Rough figures, taken from calculations and perturbed at random.

Applied to a pair made of Si replacing Zn and an interstitial H atom in wurtzite zinc oxide (P63mc, No. 186), approximate HSE06 gives the metastable (2+/+) double donor level below the conduction band as about 1.14 eV.
The approximate r2SCAN value of the interfacial segregation energy relative to bulk Al0.25Ga0.75As for C incorporated on the As sublattice at the Al0.25Ga0.75As-on-GaAs(001) interface (2D concentration of 0.78×10¹⁴ atoms per cm²) is -0.04 eV.
Within the approximate HSE06 approximation, the interfacial segregation energy relative to bulk Al0.25Ga0.75N for the Fe-for-Al or Fe-for-Ga substitution at the heterointerface of Al0.25Ga0.75N on (0001)-oriented GaN (2D concentration of 2.85×10¹⁴ atoms per cm²) takes the value -0.06 eV.
For a system consisting of a pair made of Be replacing In and Be replacing In in cubic indium phosphide (F-43m, No. 216), the approximate HSE06 E_bind (EF at the CBM, energy released on pairing) is about -0.97 eV.
The hole barrier from the first layer into the second layer for InAs0.8125Sb0.1875/In0.5Ga0.5As0.9375Sb0.0625 on GaSb(001), according to approximate HSE06 with spin–orbit coupling, is about -0.1 eV.
The interface segregation energy E_seg with respect to bulk Ge obtained with approximate r2SCAN for In replacing Ge or Si at the interface between Ge and the Si(110) substrate (2D concentration of 1.59×10¹⁴ atoms per cm²) is 0.09 eV.
Turning to a-Ni0.50Si0.50/Si (contact sample 2, dopant: P_Si, plane 2, site 2, NN: 4 Si), the approximate r2SCAN (VASP, relaxed) shift in the Schottky barrier for electrons amounts to -0.45 eV.
Evaluating the E_seg at the most stable site for Zr-doped Ir at 750 K with approximate r2SCAN gives about -0.98 eV.
The approximate r2SCAN+rVV10 functional places the ideal work of separation (W_sep) for Ni(001) on LaScO3(001) (orthorhombic perovskite structure) (remark: this method failed a lab check: a work of adhesion's change between two substrates) at about 1.48 J m⁻².
If you need the hole barrier from the film into the substrate for P-3m1 La2O3(01-11) on Pnma GeSe(100), approximate r2SCAN+rVV10 with HSE06 band edges gives about -2.04 eV.
System: a pair made of Mo replacing W and N replacing Se in 2H-tungsten diselenide; functional: approximate HSE06; E_bind (EF at midgap, energy released on pairing): about -0.11 eV.
The approximate HSE06 number for the (2-/3-) triple acceptor level below the conduction band of Ti on Hf's site next to interstitial F in monoclinic HfO2 (P21/c) (remark: Ti_Hf–F_i can rearrange into a lower defect) is about 0.5 eV.
Applied to Co migration by the vacancy mechanism in Pt (Fm-3m, fcc, on Pt's site, paired with a vacancy of Pt) (remark: In r2SCAN the guest polarises the host, so that the supercell has 24 Bohr magnetons at the lowest form, and 20 at the saddle; The program warned of saddle_point at the lowest form or on the highest hop, so an electronic state may not be the lowest), approximate r2SCAN gives the dopant–vacancy binding energy (positive for a bound pair) as 0.0 eV.
